Machine-learning estimates, not calculations

| Compound | Space group | System | Theory | Remark | Result |
|---|---|---|---|---|---|
| 4H-SiC | - | single N interstitial with the Be_Si substitutional defect as its nearest neighbour | surrogate HSE06 | - | neutral binding energy 3.46 eV |
| rhombohedral LaAlO3 | - | I at a site normally held by O and Hf substituting for La side by side | ML-predicted HSE06 | shallow levels aren't counted | +2/+1 thermodynamic level below the CBM 0.67 eV |
| zircon-type ZrSiO4 | - | Cu_i-Cu_i complex | estimated HSE06 | shallow levels aren't counted | energy of the 0/-2 transition above the valence band top 5.91 eV |
| monoclinic ZrO2 | - | W replacing a Zr atom beside a C_O substitution | ML-estimated HSE06 | - | binding energy (positive if they attract) (C_O(+6) + W_Zr(+2) → C_O–W_Zr(+8)) -1.92 eV |
| periclase (MgO) | - | P on Mg's site next to S on O's site | estimated HSE06 | - | binding energy for P_Mg(+3) + S_O(0) → P_Mg–S_O(+3) 1.27 eV |
| quartz (SiO2) | P3221 | Cu at an interstitial site with one O atom in an interstitial position as its nearest neighbour | ML-predicted HSE06 | shallow levels aren't counted | ε(+2/+1) referenced to the valence band edge 0.74 eV |
| tetragonal SrTiO3 | I4/mcm | Be_Sr-N_O complex | surrogate HSE06 | - | energy gain upon Be_Sr(0) + N_O(+7) → Be_Sr–N_O(+7) 1.55 eV |
| beta-Si3N4 | P63/m | extra Fe atom between lattice sites immediately neighbouring the As-on-Si substitution | ML-predicted HSE06 | - | binding energy of the pair in charge state -2 1.78 eV |
| wurtzite ZnO | - | first-neighbour pair formed by the Co interstitial and substitutional Al on the Zn site | estimated HSE06 | shallow levels aren't counted | energy of the +3/+2 transition below the conduction band bottom 1.79 eV |
| hexagonal GaN | - | S_N-W_Ga complex | ML-estimated HSE06 | - | complex binding energy, S_N(+1) + W_Ga(+1) → S_N–W_Ga(+2) -0.35 eV |
| bixbyite In2O3 | - | interstitial F next to interstitial In | ML-estimated HSE06 | - | binding energy (Fermi level at mid-gap) 1.51 eV |
| HfSiO4 | I41/amd | Re on the Hf site beside B in place of one Si atom | surrogate HSE06 | shallow levels aren't counted | ε(+1/0) referenced to the valence band edge 3 eV |